Estimates for ideal, clean interfaces

film of Ag(111) on TaC(110) (rock salt type) by surrogate r²SCAN+rVV10 (remark: this method has passed no lab check, and failed one on pairs that react) → work of separation W_sep 2.8 J/m^2
Fm-3m HfB12(110) on P63/mmc NbSe2(0001) by surrogate r²SCAN+rVV10 → work of separation W_sep 1.6 J/m^2